Estimated by a model fitted to DFT

sinoite (Si2N2O), Cu_i-K_i pair by estimated HSE06 (remark: shallow levels aren't counted) -> transition level above valence band (0/-2) 6.16 eV
Hf0.5Zr0.5O2 in hafnia's polar orthorhombic form, with Hf and Zr in alternate (001) planes, La substituting for Zr paired with W in place of one Zr atom by ML-estimated HSE06 (remark: shallow levels aren't counted) -> ε(-4/-5) above the valence band maximum 5.47 eV
wurtzite ZnO, Sn on Zn's site next to Y on Zn's site by ML-estimated HSE06 -> binding energy (positive if they attract) (Sn_Zn(+2) + Y_Zn(+1) → Sn_Zn–Y_Zn(+3)) -0.84 eV
cubic BN, +1 state of Br_i by surrogate HSE06 -> hopping barrier for long-range diffusion 2.78 eV
α-quartz SiO2, C_i interstitial next to a F_i interstitial by ML-predicted HSE06 (remark: shallow levels aren't counted) -> +1/0 transition level relative to the CBM (downward) 4.22 eV
wurtzite BeO, Na_Be-V_Be pair by ML-estimated HSE06 -> defect-pair binding energy for Na_Be(-1) + v_Be(+1) → Na_Be–v_Be(0) 2.2 eV
monoclinic HfO2, Ba_Hf-Co_i complex by estimated HSE06 -> binding energy associated with Ba_Hf(-2) + Co_i(+1) → Ba_Hf–Co_i(-1) 0.84 eV
α-SnO (P4/nmm), Hf atom occupying a Sn site next to Si substituting for O by estimated HSE06 (remark: shallow levels aren't counted) -> +5/+4 thermodynamic level (from VBM) 0.07 eV
wurtzite GaN (P63mc), Y on Ga's site next to Zn on Ga's site by ML-HSE06 (remark: shallow levels aren't counted) -> thermodynamic 0/-1 level above the valence band 0.4 eV
SiGe, ordered as zinc blende (the real alloy is random), interstitially diffusing Be, q = 0 by surrogate r2SCAN -> long-range migration barrier 0.71 eV
rutile GeO2, Mg on Ge's site next to Si on Ge's site by estimated HSE06 -> energy gain upon Mg_Ge(-1) + Si_Ge(0) → Mg_Ge–Si_Ge(-1) 0.28 eV
LiTaO3 (R3c), interstitial antimony diffusion, rhombohedral, charge +5 by estimated r2SCAN -> activation energy for migration 3.56 eV
fcc Pt, P substituting Pt and migrating via a Pt vacancy by estimated r2SCAN -> migration enthalpy 0.69 eV
bixbyite Y2O3, first-neighbour pair formed by In on the Y sublattice and Sr substituting for Y by estimated HSE06 -> complex binding energy for total charge 0 0.39 eV
rhombohedral LaAlO3 (R-3c), substitutional indium on the lanthanum sublattice paired with a lithium interstitial by ML-estimated HSE06 (remark: shallow levels aren't counted) -> energy of the +1/-1 transition below the conduction band bottom 0.01 eV
4H-SiC (P63mc), Cu_i-N_i pair by ML-predicted HSE06 -> pair binding energy (Cu_i(+1) + N_i(+1) → Cu_i–N_i(+2)) 0.25 eV
diamond cubic Si (Fd-3m), C interstitial as a nearest neighbour of a single Cl interstitial by ML-estimated HSE06 -> complex binding energy, C_i(-1) + Cl_i(+1) → C_i–Cl_i(0) 2.15 eV
Sc2O3 (Ia-3), diffusing Br interstitials, q = +1, bixbyite by estimated r2SCAN -> migration energy 1.41 eV
theta-Al2O3, La in place of one Al atom beside Cd at an Al site by ML-estimated HSE06 (remark: shallow levels aren't counted) -> transition level above valence band (+1/0) 0.63 eV
zinc-blende ZnTe, Ru(i) in charge state +1 by ML-estimated r2SCAN -> long-range migration barrier 0.65 eV
zircon-type ZrSiO4, single W atom replacing Zr paired with Fe substituting for Zr at nearest-neighbour distance by surrogate HSE06 (remark: shallow levels aren't counted) -> ε(+3/+2) − E_V 0.13 eV
β-Si3N4, complex of lanthanum on the silicon site and interstitial manganese by estimated HSE06 -> complex binding energy, La_Si(-1) + Mn_i(+1) → La_Si–Mn_i(0) 1.2 eV
crystalline InGaZnO4, with Ga and Zn ordered in rows, As_O-Sn_Ga pair by surrogate HSE06 (remark: shallow levels aren't counted) -> E_C − ε(+3/+2) 2.24 eV
diamond, first-neighbour pair formed by Ga occupying one C site and substitutional Mg on the C site by estimated HSE06 -> binding energy of the +2 complex 4.7 eV